Surrogate-model predictions

Crystal	Case	Theory	Binding energy (energy released on pairing) for Ti_Hf (q = -1) + H_i (q = +1) -> (Ti_Hf–H_i) (q = 0) [eV]
monoclinic HfO2	Ti-on-Hf substitution neighboring a H interstitial defect	ML-predicted hybrid DFT (HSE06)	0.57